A fitted model's guesses for materials that may not exist (not calculations):

When PdIrSrSi2 in P4/nmm, no. 129 is calculated with ML-r2SCAN meta-GGA, the plasma frequency is 4.24 eV. When Cr7AlO12 in R-3, no. 148 is calculated with ML-r2SCAN+U (remark: without LO-TO splitting), the highest zone-center phonon frequency is 719 cm-1. When PdSe2 monolayer on a ZrSiS electrode is calculated with ML-r2SCAN+rVV10 with HSE06 band edges (remark: this method failed a lab check), the electron barrier is 1.10 eV. When the InGaSb (In fraction 0.125)/AlGaSb (Al fraction 0.6875) interface, strained to In0.375Al0.4375Ga0.1875Sb (001) is calculated with ML-HSE06 with spin–orbit coupling (remark: this method failed a lab check), the hole barrier from the first layer into the second is 0.32 eV. We ran ML-r2SCAN meta-GGA on the (101) surface of Gd3Y3Co2O2 in P422 and found that its work function is 2.94 eV. When SiSe4S3 in Fddd is calculated with ML-r2SCAN+rVV10, the hole mass is 1.93 m_e. When MgCN2 in I-4m2, no. 119 is calculated with an ML model of a calculation of effective masses (r2SCAN on HSE06's structure, without spin-orbit coupling), the mean hole mass is 1.56 mₑ. When TcMg2NaN4 in Pmn21, no. 31 is calculated with ML-r2SCAN meta-GGA, the mean electron effective mass is 2.70 m_e.